Estimated by a model fitted to DFT

Q: What does estimated HSE06 give for C replacing an O atom next to a Nb atom occupying a Hf site in ferroelectric orthorhombic HfO2 (remark: shallow levels aren't counted)?
A: The energy of the +7/+5 transition above the valence band top is 1.95 eV.

Task: estimate the estimated HSE06 result for the Sr-on-Hf substitution immediately neighbouring substitutional Ta on the Zr site in Hf0.5Zr0.5O2 in hafnia's polar orthorhombic form, with Hf and Zr in alternate (001) planes (remark: shallow levels aren't counted).
Answer: ε(-3/-5) above the valence band maximum 5.48 eV